Surrogate-model predictions

| Crystal | Space group | Case | Method | Remark | Result |
|---|---|---|---|---|---|
| α-quartz germanium dioxide | P3_121 | tin–carbon defect pair (SnGe–CGe) | ML-predicted HSE06 | shallow levels aren't counted | transition level above valence band (+1/0) 0.79 eV |
| cubic scandium oxide | - | niobium–germanium defect pair (NbSc–GeSc) | surrogate HSE06 | shallow levels aren't counted | transition level above valence band (-1/-3) 5.31 eV |
| gallium nitride | - | oxygen–lithium defect pair (O_i–Li_Ga) | ML-estimated HSE06 | shallow levels aren't counted | transition level above valence band (+2/+1) 0.02 eV |
| wurtzite AlN | P63mc | Fe on Al's site next to Nb on Al's site | estimated HSE06 | shallow levels aren't counted | transition level above valence band (+2/+1) 2.12 eV |
| CuAu-I ordered InGaAs2 | - | nitrogen–barium defect pair (NAs–BaGa), ordered alloy structure | ML-predicted HSE06 | shallow levels aren't counted | transition level above valence band (0/-1) 0.26 eV |
| m-hafnium oxide | - | copper–phosphorus defect pair (Cu_i–P_O) | ML-estimated HSE06 | shallow levels aren't counted | transition level above valence band (+8/+7) 0.98 eV |
| alpha-quartz SiO2 | P3221 | Te on O's site next to interstitial H | ML-estimated HSE06 | shallow levels aren't counted | transition level above valence band (+2/+1) 0.47 eV |
| 4H-silicon carbide | P6_3mc | antimony–chlorine defect pair (SbC–ClC) | ML-predicted HSE06 | shallow levels aren't counted | transition level above valence band (+1/0) 2.49 eV |
| theta-alumina | - | vacancy–calcium defect pair (VAl–CaAl) | ML-estimated HSE06 | shallow levels aren't counted | transition level above valence band (-2/-3) 2.42 eV |
| rutile titanium dioxide | - | magnesium–carbon defect pair (MgTi–CO) | ML-estimated HSE06 | shallow levels aren't counted | transition level above valence band (+4/+2) 2.25 eV |
| MgO | Fm-3m | C on O's site next to interstitial Cu | surrogate HSE06 | shallow levels aren't counted | transition level above valence band (+2/+1) 2.13 eV |
| tetragonal zirconium silicate | I4_1/amd | sodium–germanium defect pair (Na_i–Ge_Si) | ML-estimated HSE06 | shallow levels aren't counted | transition level above valence band (+1/-1) 5.2 eV |
| beta-gallium oxide | - | zinc–manganese defect pair (ZnGa–MnGa) | ML-HSE06 | shallow levels aren't counted | transition level above valence band (0/-1) 2.14 eV |
| zincblende SiGe | - | complex of germanium-site vanadium and silicon-site antimony, ordered alloy structure | ML-estimated HSE06 | shallow levels aren't counted | transition level above valence band (+2/0) 0.13 eV |
| hafnon (hafnium silicate) | - | antimony–indium defect pair (SbSi–InHf) | ML-estimated HSE06 | shallow levels aren't counted | transition level above valence band (+1/0) 0.12 eV |
| cubic yttrium oxide | Ia-3 | vacancy–iron defect pair (VO–FeY) | estimated HSE06 | shallow levels aren't counted | transition level above valence band (-2/-3) 5.4 eV |
| zinc oxide | - | lanthanum–hafnium defect pair (LaZn–HfZn) | ML-estimated HSE06 | shallow levels aren't counted | transition level above valence band (+3/+2) 2.31 eV |
| bromellite (beryllium oxide) | - | calcium–carbon defect pair (CaBe–CO) | ML-estimated HSE06 | shallow levels aren't counted | transition level above valence band (-1/-2) 4.97 eV |
| monoclinic zirconia | - | hafnium–copper defect pair (HfZr–CuZr) | ML-predicted HSE06 | shallow levels aren't counted | transition level above valence band (-1/-2) 1.97 eV |
| h-BN | P63/mmc | F on N's site next to interstitial K | ML-HSE06 | shallow levels aren't counted | transition level above valence band (+3/+2) 1.46 eV |
| β-silicon nitride | - | beryllium–oxygen defect pair (Be_i–O_N) | ML-HSE06 | shallow levels aren't counted | transition level above valence band (-1/-3) 5.19 eV |
| c-indium oxide | - | oxygen–vacancy defect pair (O_i–v_In) | ML-predicted HSE06 | shallow levels aren't counted | transition level above valence band (-1/-3) 2.53 eV |
| cubic carbon | Fd-3m | hydrogen–chromium defect pair (H_i–Cr_i) | estimated HSE06 | shallow levels aren't counted | transition level above valence band (+2/+1) 0.32 eV |
| ceria (CeO2) | - | fluorine–beryllium defect pair (F_i–Be_Ce) | estimated HSE06 | shallow levels aren't counted | transition level above valence band (0/-1) 1.02 eV |